hexagonal GdMgScBi₂Pt in No. 189
functional: ML-DFT-r2SCAN
enthalpy of formation: -0.85 eV per atom

HoMg10Zn6AsPd5 in P4/mmm
functional: ML-DFT-r2SCAN
plasma energy: 5.01 eV

trigonal SrMg₂As₂ in No. 164, Ge_As
functional: ML-DFT-HSE06
remark: further charges may be stable
E(+1/0) - E_VBM: 0.09 eV

triclinic Al₃GaSi₅Ge₂SbAs₅ in No. 2
functional: ML-DFT-r2SCAN
r2SCAN-BTE orientationally averaged lattice thermal conductivity at 300 K in the isotopically pure limit: 31.0 W/m·K

GeS2 in Pnma
functional: ML-r2SCAN+rVV10
shear modulus of elasticity: 17.1 GPa

BiCuO2F in Cc
functional: ML-r2SCAN+rVV10
bulk modulus K: 82 GPa

tetragonal Li₅Fe₂Cu₇Pd₁₀S₂ in No. 122
functional: ML-DFT-r2SCAN
shear modulus of elasticity: 43.4 GPa

tetragonal ScBe₂Sn in No. 123, tin–beryllium anti-site defect pair, charge: 0
functional: ML-DFT-r2SCAN
formation energy of a pair of neighbouring anti-site defects: 0.93 eV

monoclinic Ca₂Zr₃O₈ in No. 12, Oᵢ, growth conditions most conducive to defect formation
functional: ML-r2SCAN with HSE06 band edges
remark: further charges may be stable
formation energy for E_F in the middle of the band gap: 1.77 eV

monoclinic C₁₂H₁₂NbNO₃S in No. 4
functional: ML-r2SCAN+rVV10
effective hole mass: 8.2 m_0

trigonal Bi₄MgSe₇ in No. 164
functional: ML-r2SCAN+rVV10
effective hole mass: 0.56 m_0

orthorhombic Mg₂SiZn in No. 63
functional: ML-DFT-r2SCAN
plasma energy: 4.82 eV

monoclinic Mg₆Se₅S in No. 12, Al_Mg
functional: ML-r2SCAN with HSE06 band edges
remark: further charges may be stable
E(0/−1) - E_VBM: 2.68 eV

interface between amorphous Tm₀.₉Ba₀.₁O₁.₄₅ and MoS₂ monolayer
functional: ML-r2SCAN with hybrid band edges
remark: a learned potential made the glass; this method failed a lab check; 4f levels left out
conduction band offset (CBO, Tm₀.₉Ba₀.₁O₁.₄₅ relative to MoS₂): 3.41 eV

tetragonal CdZnGe₂P₄ in No. 82, B_P, growth conditions most conducive to defect formation
functional: ML-r2SCAN with HSE06 band edges
remark: further charges may be stable
formation energy for E_F in the middle of the band gap: 2.55 eV

orthorhombic Sr₁₄V₉IrO₃₃ in No. 25, interstitial oxygen (Oᵢ) diffusion, path: the easiest
functional: ML-r2SCAN on a learned potential's paths
E_m: 0.88 eV

monoclinic niobia in No. 15, migration of the oxygen vacancy, ion charge: -2, path: the easiest
functional: ML-r2SCAN on a learned potential's paths
E_m: 1.13 eV

amorphous Hf₀.₅₉Zr₀.₄₁O₁.₁₀₆N₀.₅₉₆
functional: ML-r2SCAN+rVV10
remark: a learned potential made the glass
modulus of elasticity in tension: 157 GPa

P6/mmm TaB2(0001) on Amm2 BaTiO3(010)
functional: ML-r2SCAN+rVV10
remark: this method failed a lab check
interface separation energy: 2.16 J/m²

amorphous Si85Y15 oxynitride with 12% N
functional: an ML model of a learned potential
specific mass: 2.76 g/cm³

LaScO₃/AgNbO₃, strained to BiLuO₃ (001)
functional: an ML model of a dielectric-dependent hybrid with spin–orbit coupling
remark: this method failed a lab check
conduction band offset E_c(AgNbO₃) − E_c(LaScO₃): -3.11 eV

monoclinic C₁₆H₁₈O₈Ag in No. 4
functional: ML-r2SCAN+rVV10
effective hole mass: 10.5 m_0

CoAl2SnN4 in R3
functional: ML-DFT-r2SCAN
high-frequency dielectric constant ε_∞ (r2SCAN): 6.02

YIr4Sn6 in I-42m
functional: ML-DFT-r2SCAN
plasma energy: 2.87 eV